| Compound | Symmetry | Functional | F_vib(600 K) [meV/atom] |
|---|---|---|---|
| AcVBr₂Cl₂O | Fdd2 | ML-r²SCAN+U | -166 |
| NdBiO2Se | P21/m | ML-r2SCAN meta-GGA | -137 |
| Cs₂Rb₂GeO₄ | P1̄ | ML-r2SCAN meta-GGA | -161 |
| SrCaAuBi | F4̄3m | ML-r²SCAN+rVV10 | -274 |
| Ag₂AlGaS₄ | I4̄ | ML-r2SCAN meta-GGA | -145 |
| Sr2MgWO6 | P21/c | ML-r²SCAN+U | -63 |
| TlIn₆O₉F₃ | P1 | ML-r2SCAN meta-GGA | -74 |
| CaGdSc₄O₈ | Pmn2₁ | ML-r2SCAN meta-GGA | -48 |